Estimates, from a fitted model

# ML-estimated band gap [electron-volts]; ML-estimated energy of formation [eV/at.]
CsCeMgSe3 is 2.52 -1.87
InGa₀.₆B₂.₄N₄ is 3.52 -0.70
Sr₂In₀.₉₇Al₀.₀₃SbSe₅ is 1.91 -1.26
ordered Te₀.₅S₀.₅Pb is 0.34 -0.42
C₂O₃ is 4.64 -0.96
Lu₀.₇Ca₀.₃B₆₆ is 1.05 -0.14
Er₂(TeSe₄)₃ is 1.04 -0.59
LiFe₀.₈₅Al₀.₁₅P₂O₇ is 2.73 -2.44
Ho₀.₁Bi₁.₉Te₃ is 0.21 -0.23
Mg₂Cu₀.₉Rb₀.₁V₂O₈ is 2.17 -2.45
V₂FeO₆ is 1.37 -2.21
Ba3Cs2Te4 is 3.13 -1.75
PbS0.93Se0.07 is 0.46 -0.50
Na₂Zn₀.₉Hg₀.₁Sn₂S₆ is 2.85 -0.82
CsZn₂BrNCl is 3.68 -1.14
Ga₂Hf₂O₅Te₂ is 1.64 -2.39
B₆Sb₀.₀₆P₀.₉₄ is 3.27 -0.34
Cd₂NCl₀.₀₈F₀.₉₂ is 2.51 -0.78
Nd₃W₀.₈₅Mo₀.₁₅Cl₃O₆ is 3.39 -3.06
Ba₀.₂₃Sr₁.₇₇ZnWO₆ is 3.65 -2.72
Cs₂PbBr₂F₄ is 3.06 -2.15
Sb₂Te₂Se₀.₉₈S₀.₀₂ is 0.33 -0.15
Ba₂Nd₀.₂₆Mn₀.₇₄MoO₆ is 1.58 -2.77
cubic CsTi₀.₃W₁.₇O₆ (#227) is 3.32 -2.39
Fe₂Na₆SrSe₇ is 1.40 -1.14
LiCuSnHgTe₄ is 0.44 -0.36
Ca₃Cl₂Co₂O₅ is 1.78 -2.36
rhombohedral CsAlTe₃O₈ (#148) is 3.99 -1.74
MgAg₂SnTe₄ is 1.00 -0.36
orthorhombic Nd₀.₀₆Ce₀.₉₄N₅Si₃ (#19) is 3.16 -1.51
HfSeS is 1.51 -1.63
Cs₂NaScCl₅.₄Sr₀.₆ is 2.45 -2.31